Estimates for ideal, clean interfaces

Task: estimate the ML-predicted r2SCAN+rVV10 result for P4/mmm TiAl(101) on Pnma Co2Si(001).
Answer: separation work 4.23 J/m²

Task: estimate the ML-predicted r2SCAN+rVV10 result for P-3m1 Ni2In3(10-10) on Im-3m Nb(110).
Answer: separation work 3.33 J/m²

Task: estimate the ML-predicted r2SCAN+rVV10 result for P21/c As2S3(010) on Pbcn AlTaO4(001).
Answer: separation work 0.39 J/m²

Task: estimate the ML-predicted r2SCAN+rVV10 result for tetragonal titanium aluminide (001)/tetragonal PdHg (101).
Answer: separation work 3.51 J/m²

Q: What does ML-predicted r2SCAN+rVV10 give for stannite Cu₂CdGeTe₄ (001)/tetragonal magnesium hydride (110)?
A: The separation work is 0.68 J/m².

Q: What does ML-predicted r2SCAN+rVV10 give for hexagonal Hf₅Ge₃ (10-10)/tetragonal zinc fluoride (100) (remark: this method failed a lab check: work of separation)?
A: The separation work is 2.65 J/m².

Q: What does ML-predicted r2SCAN+rVV10 give for bcc sodium (110)/fcc rhodium (111)?
A: The separation work is 1.63 J/m².

Task: estimate the ML-predicted r2SCAN+rVV10 result for tetragonal Mo₃B₂ (100)/cubic indium phosphide (110) (remark: this method failed a lab check: work of separation).
Answer: separation work 2.66 J/m²